According to ML-DFT-r2SCAN, Mg6PtIn (P4/mmm) has a plasmonic quality −ε1/ε2 at 633 nm of 1.20.

At the ML-DFT-r2SCAN level, Cu1 Fe3 Mo2 (P6_3/mmc) shows a plasmonic quality −ε1/ε2 at 633 nm of 0.09.

At the ML-DFT-r2SCAN level, Ba1 Ti10 Zn2 (P-1) shows a plasmonic quality −ε1/ε2 at 633 nm of 0.08.

According to ML-DFT-r2SCAN, Al3 Ir2 Tb2 (C2/m) has a plasmonic quality −ε1/ε2 at 633 nm of 0.17.

At the ML-DFT-r2SCAN level, Ba1 In2 Sr1 (Fm-3m) shows a plasmonic quality −ε1/ε2 at 633 nm of 0.44.

At the ML-DFT-r2SCAN level, Ni5GaSn (P4/mmm) shows a plasmonic quality −ε1/ε2 at 633 nm of 0.67.

According to ML-DFT-r2SCAN, Ba2PtCu3Rh4 (P-4m2) has a plasmonic quality −ε1/ε2 at 633 nm of 0.29.

At the ML-DFT-r2SCAN level, Ag1 Ba2 Y1 (P-6m2) shows a plasmonic quality −ε1/ε2 at 633 nm of 0.49.

According to ML-DFT-r2SCAN, La2 Pd6 Si3 (P-62m) has a plasmonic quality −ε1/ε2 at 633 nm of 0.05.

At the ML-DFT-r2SCAN level, Ca2GaAu3 (C2221) shows a plasmonic quality −ε1/ε2 at 633 nm of 0.34.

According to ML-DFT-r2SCAN, Hf6CrRu5 (Immm) has a plasmonic quality −ε1/ε2 at 633 nm of 0.00.

At the ML-DFT-r2SCAN level, Al6 Mg1 Pd1 (P-6m2) shows a plasmonic quality −ε1/ε2 at 633 nm of 0.67.

At the ML-DFT-r2SCAN level, Tc5Ga2O12 (C2/m) shows a plasmonic quality −ε1/ε2 at 633 nm of 0.00.

At the ML-DFT-r2SCAN level, Ga2 Pd2 Pt3 (Ibam) shows a plasmonic quality −ε1/ε2 at 633 nm of 0.25.

According to ML-DFT-r2SCAN, Hf2 In1 Mo1 (P4/mmm) has a plasmonic quality −ε1/ε2 at 633 nm of 0.01.

At the ML-DFT-r2SCAN level, MgMn3Pt4 (Pmma) shows a plasmonic quality −ε1/ε2 at 633 nm of 0.10.

At the ML-DFT-r2SCAN level, Fe2CoPd (Fm-3m) shows a plasmonic quality −ε1/ε2 at 633 nm of 0.22.

At the ML-DFT-r2SCAN level, Bi4 Ge1 Pd3 Sr2 (P-4m2) shows a plasmonic quality −ε1/ε2 at 633 nm of 0.22.

At the ML-DFT-r2SCAN level, Sc3Ni2Zn4 (C2/m) shows a plasmonic quality −ε1/ε2 at 633 nm of 0.33.

At the ML-DFT-r2SCAN level, Cr4 N2 S1 Sn1 (P4/mmm) shows a plasmonic quality −ε1/ε2 at 633 nm of 0.07.

According to ML-DFT-r2SCAN, Ge1 Ni5 Ti2 (Pbam) has a plasmonic quality −ε1/ε2 at 633 nm of 0.00.

At the ML-DFT-r2SCAN level, Mg1 Pd2 (Pnma) shows a plasmonic quality −ε1/ε2 at 633 nm of 0.46.

At the ML-DFT-r2SCAN level, Hf3Fe7Cu2Ni5Rh (P-1) shows a plasmonic quality −ε1/ε2 at 633 nm of 0.11.

At the ML-DFT-r2SCAN level, Ca3 Sn2 (P4/mbm) shows a plasmonic quality −ε1/ε2 at 633 nm of 0.07.

At the ML-DFT-r2SCAN level, Ga1 Hf3 Sc1 Y3 (Pmm2) shows a plasmonic quality −ε1/ε2 at 633 nm of 0.18.

According to ML-DFT-r2SCAN, Au2 Cu1 Pd5 (I4/mmm) has a plasmonic quality −ε1/ε2 at 633 nm of 0.67.

According to ML-DFT-r2SCAN, SrAl4Sn12 (Im-3) has a plasmonic quality −ε1/ε2 at 633 nm of 0.48.

According to ML-DFT-r2SCAN, Sr3Ca13Ir5Ru (Immm) has a plasmonic quality −ε1/ε2 at 633 nm of 0.16.

According to ML-r2SCAN+rVV10, Ag7 Ge1 (P-6m2) has a plasmonic quality −ε1/ε2 at 633 nm of 1.53.

According to ML-DFT-r2SCAN, Ni1 Sc1 Sn5 (P4/mmm) has a plasmonic quality −ε1/ε2 at 633 nm of 0.38.

At the ML-DFT-r2SCAN level, LiMg3Hg (Cmcm) shows a plasmonic quality −ε1/ε2 at 633 nm of 1.08.

At the ML-DFT-r2SCAN level, Ca1 Cu20 Ga28 Zn3 (P4mm) shows a plasmonic quality −ε1/ε2 at 633 nm of 0.74.